In place of calculations or measurements, all entries below give a machine-learned model's estimate of what the named method would yield. Some random noise has been added.

The ML-HSE06 functional places the attachment energy (one extra neutral interstitial joining a neutral cluster, positive if bound) for one O atom in an interstitial position attached to a complex of one vacancy and four Sb on adjoining lattice sites in Si at 0.7 eV.
Estimated binding energy E_b (neutral pair from neutral constituents, isolated defects minus complex) for the complex formed by a Co dopant on a Si site and an Ag dopant on a Si site in zinc-blende Si0.5Ge0.5 (alloy with ordered site occupancy) (ML-HSE06): about 0.3 eV.
For a complex of Na in an interstitial position and a substitutional S impurity in elemental silicon (Si), we find the ML-HSE06 binding energy (positive if they attract) (between neutral defects) to be 1.1 eV.
For reference, the ML-HSE06 stepwise interstitial binding energy for an extra C atom between lattice sites bound to a vacancy with two Al on neighbouring lattice sites in diamond-cubic Ge (remark: all defects neutral) is 5.8 eV.
Next is the PGa3V complex in diamond-cubic germanium, where ML-HSE06 puts the total binding energy (fully separated minus clustered, neutral charge states throughout) at 3.2 eV.
ML-HSE06 Eb for neutral defects (positive if bound) for Pd_{Ge}–B_{i} in zincblende SiGe (atomically ordered alloy): 3.0 eV.
If you need the interstitial detachment energy (cost of moving the added interstitial far from the cluster, all species neutral) for an extra S atom between lattice sites held at a cluster of three Be substituted next to a vacancy in diamond cubic Si (Fd-3m), ML-HSE06 gives 6.2 eV.
